Surrogate-model predictions

Task: estimate the ML-estimated hybrid DFT (HSE06) result for a Zr_Ga-V_In pair in CuAu-I ordered In0.5Ga0.5As (ordered alloy structure).
Answer: association energy (positive means attraction) for Fermi level in the middle of the gap 0.62 eV

Q: What does ML-estimated hybrid DFT (HSE06) give for Cu on Si's site next to F on O's site in alpha-quartz SiO2 (P3221)?
A: The association energy (positive means attraction) for Cu_Si⁻² + F_O⁺¹ → (Cu_Si-F_O)⁻¹ is 4.13 eV.

Task: estimate the ML-predicted hybrid DFT (HSE06) result for a Ga_Sr-Ga_Ti pair in tetragonal strontium titanium oxide (I4/mcm, no. 140).
Answer: association energy (positive means attraction) for Ga_Sr⁺¹ + Ga_Ti⁻¹ → (Ga_Sr-Ga_Ti)⁰ 0.08 eV

Q: What does ML-hybrid DFT (HSE06) give for interstitial Li next to interstitial Mn in diamond cubic Si (Fd-3m)?
A: The association energy (positive means attraction) for Fermi level at the conduction band minimum is 0.49 eV.